# Neural-network predictions for materials that may not exist (not first-principles results)

When amorphous lanthanum gallium magnesium titanium oxynitride (La0.39Ga0.37Mg0.17Ti0.07O0.866N0.389) is calculated with ML-r²SCAN (remark: a learned potential made the glass), the estimated gap with tail states is 2.64 eV.
We ran ML-HSE06 with spin–orbit coupling on HgZnS (50% Hg)/GeSn (12.5% Sn), (110) orientation, at the in-plane lattice constant of Ge (remark: this method failed a lab check) and found that its VBO (Hg0.5Zn0.5S relative to Ge0.875Sn0.125) is -1.73 eV.
We ran ML-HSE on V on Si's site in MgSiAs2 (space group I-42d) (remark: further charges may be stable) and found that its acceptor ionization energy (-1/0) is 0.69 eV.
When the CdSe(0001)–PtZn interface is calculated with ML-r²SCAN, the interface energy is 0.91 J/m2.
We ran an ML model of the study of adsorption in HSE06+D4 (starting from r²SCAN's structures) on a (0001) slab of arsenic telluride (space group No. 166) and found that its H2O adsorption energy (HSE06+D4) is -0.09 eV.
We ran ML-HSEsol on Fe3ZnAs3Te (space group No. 31) and found that its ΔH_f is -0.14 eV per atom.
We ran ML-r²SCAN on a (110) slab of Ga6Pd7Zr4 (space group No. 229) and found that its E_vac − E_F is 4.12 eV.
When amorphous Sb–Te–Se (23 at.% Sb, 6 at.% Te and 71 at.% Se) is calculated with ML-r²SCAN+rVV10 (remark: a learned potential made the glass), the gravimetric density is 4.97 g/cc.